{"compound": "ZrAgIn11", "space_group": "Cm", "method": "ML-r²SCAN", "compression modulus [GPa]": 52}